Surrogate-model predictions

Calculations on hexagonal WN (10-12) grown on tetragonal BaSrTi2O6 (110) [perovskite (100)] with ML-r²SCAN+rVV10 (remark: this method failed a lab check: work of separation) yield a W_sep of 3.12 J/m^2.

Calculations on cubic Cu3NbS4 (110) grown on orthorhombic Bi2SiO5 (110) with ML-r²SCAN+rVV10 yield a W_sep of 0.99 J/m^2.

Calculations on tetragonal MgSb2O6 (001) grown on orthorhombic Na2PtO2 (001) with ML-r²SCAN+rVV10 yield a W_sep of 1.57 J/m^2.

Calculations on cubic TbZn (110) grown on cubic TiNiSn (110) with ML-r²SCAN+rVV10 (remark: this method failed a lab check: work of separation) yield a W_sep of 2.76 J/m^2.

With ML-r²SCAN+rVV10, we obtain for monoclinic TaS3 (10-1) grown on cubic SmRh (110) a W_sep of 2.02 J/m^2.

Calculations on cubic PrMg (110) grown on cubic HfMo2 (110) with ML-r²SCAN+rVV10 yield a W_sep of 3.14 J/m^2.

With ML-r²SCAN+rVV10, we obtain for a film of La (111) on OsO2 (101) (remark: this method has passed no lab check, and failed one on pairs that react) a W_sep of 4.38 J/m^2.

With ML-r²SCAN+rVV10, we obtain for monoclinic NbSb2 (20-1) grown on cubic MgAg (100) a W_sep of 1.7 J/m^2.

Calculations on cubic LaNi2 (111) grown on cubic YbIn (100) with ML-r²SCAN+rVV10 yield a W_sep of 2.36 J/m^2.

Calculations on cubic TbHg (110) grown on trigonal Sc2C (0001) with ML-r²SCAN+rVV10 yield a W_sep of 2.24 J/m^2.

With ML-r²SCAN+rVV10, we obtain for cubic Ag (110) grown on cubic Ir3Ge7 (110) a W_sep of 1.86 J/m^2.

Calculations on a film of Au (001) on V-ended V3Si (001) with ML-r²SCAN+rVV10 (remark: this method has passed no lab check, and failed one on pairs that react) yield a W_sep of 3.57 J/m^2.

Calculations on Tl(0001) on Si3N4(0001) (β-silicon nitride structure) with ML-r²SCAN+rVV10 (remark: this method failed its lab check) yield a W_sep of 0.75 J/m^2.

Calculations on cubic YB6 (110) grown on rhombohedral SrCN2 (01-12) with ML-r²SCAN+rVV10 (remark: this method failed a lab check: work of separation) yield a W_sep of 1.79 J/m^2.

With ML-r²SCAN+rVV10, we obtain for Fm-3m LaMg3(111) on Fm-3m YB12(111) a W_sep of 3.96 J/m^2.

Calculations on TaN (10-10) [P-6m2] grown on hexagonal ScB2 (11-20) with ML-r²SCAN+rVV10 yield a W_sep of 2.58 J/m^2.

Calculations on P6/mmm NdGa2(0001) on P4/mmm FePt(100) with ML-r²SCAN+rVV10 yield a W_sep of 4.01 J/m^2.

With ML-r²SCAN+rVV10, we obtain for cubic TiRu (110) grown on monoclinic Nb6C5 (11-1) a W_sep of 4.01 J/m^2.

With ML-r²SCAN+rVV10, we obtain for Pbcn MgNb2O6(010) on Fm-3m CaF2(111) a W_sep of 0.79 J/m^2.

Calculations on trigonal TiTe2 (0001) grown on tetragonal Pt3Ge (112) with ML-r²SCAN+rVV10 yield a W_sep of 1.18 J/m^2.

With ML-r²SCAN+rVV10, we obtain for Fm-3m Cu(100) on Fm-3m MnSe(100) (remark: this method failed a lab check: work of separation) a W_sep of 1.37 J/m^2.

Calculations on cubic Co2FeAl (111) grown on orthorhombic CaAg (010) with ML-r²SCAN+rVV10 yield a W_sep of 2.34 J/m^2.

Calculations on cubic Al (110) grown on monoclinic NbTe2 (20-1) with ML-r²SCAN+rVV10 yield a W_sep of 0.73 J/m^2.

Calculations on tetragonal Si3Ge (112) [diamond structure (110)] grown on hexagonal AlN (11-20) with ML-r²SCAN+rVV10 yield a W_sep of 2.24 J/m^2.